Estimated by a model fitted to DFT

| Formula | Space group | Case | Theory | Remark | Result |
|---|---|---|---|---|---|
| HfO2 | Pca21 | Li_Hf substitutional defect with a single O vacancy as its nearest neighbour | surrogate HSE06 | - | binding energy of the complex formed via Li_Hf(-3) + v_O(+1) → Li_Hf–v_O(-2) 1.37 eV |
| α-Al2O3 | - | 1NN complex of an extra C atom between lattice sites with substitutional Li on the Al site | ML-estimated HSE06 | - | neutral binding energy 6.65 eV |
| β-Ga2O3 | C2/m | Zr at a site normally held by Ga with one Na atom in place of a host Ga atom as its nearest neighbour | surrogate HSE06 | - | binding energy (attraction positive) for Na_Ga(-1) + Zr_Ga(+1) → Na_Ga–Zr_Ga(0) 0.67 eV |
| α-quartz SiO2 | - | F_i interstitial beside the Si vacancy | ML-HSE06 | - | charge-neutral pair binding energy 2.23 eV |
| ZrO2 | - | Bi_i, q = +5, tetragonal | estimated HSE06 | - | hopping barrier for long-range diffusion 2.86 eV |
| 4H-SiC | - | Ag-on-Si substitution paired with Sb at a site normally held by Si at nearest-neighbour distance | ML-estimated HSE06 | shallow levels aren't counted | (+1/0) level measured from the valence band maximum 0.52 eV |